Estimates, from a fitted model

# ML-estimated high-frequency permittivity; ML-estimated band gap [electronvolts]; ML-estimated Young modulus [GPa]; ML-estimated thermal conductivity κ [W/(m K)]
In2NiO4 4.15, 2.60, 159, 7.1
CuF 3.43, 2.63, 37.5, 2.26
NiO$_2$ 9.9, 0.96, 136, 61
FeIn$_2$K$_4$I$_5$O$_{21}$ 3.43, 2.65, 49.5, 1.42
Hf$_2$O$_{32}$Ti$_9$Zr$_5$ 5.3, 3.50, 213, 2.55
HgSm$_2$S$_4$ 6.3, 2.03, 63, 1.38
BaSe0.96S0.04 4.74, 3.43, 58, 3.80
Cu$_3$SrGe$_4$O$_{12}$ 4.56, 2.38, 278, 5.1
CuDyO$_3$ 6.8, 1.40, 175, 4.80
Co$_3$K$_5$O$_7$ 3.44, 1.26, 49.4, 3.44
hexagonal Al$_{0.2632}$Ga$_{0.0168}$C$_{0.04}$B$_{0.68}$N (P6$_3$mc, no. 186) 3.93, 5.64, 314, 15.4
cubic Ti$_2$Ho$_2$S$_7$ (Fd$\bar{3}$m, no. 227) 10.2, 0.75, 102, 0.88
Nd$_{0.92}$La$_{1.08}$Pb$_2$O$_7$ 4.94, 2.28, 158, 1.52
GeBi$_2$O$_4$ 5.7, 2.76, 87, 1.43
rhombohedral La$_{0.8}$Bi$_{0.2}$InO$_3$ (R$\bar{3}$c, no. 167) 4.67, 3.50, 158, 1.91
Mg$_{0.69}$Fe$_{0.31}$O 3.53, 3.07, 233, 8.4
SiP$_2$Se$_6$ 6.7, 2.15, 22.0, 1.69
KGa3Te5 7.3, 1.43, 27.9, 1.10
AgAlCa$_4$Se$_6$ 5.6, 2.74, 61, 0.71
Bi2SiSe5 13.8, 0.80, 42.8, 0.65
Cs3Y2F9 2.13, 9.93, 36.9, 1.34
NiGd$_2$O$_4$ 4.75, 3.54, 177, 2.97
LaAsCO 6.9, 1.20, 67, 4.19
Nb$_2$FeSn$_3$O$_9$ 6.4, 1.47, 107, 1.22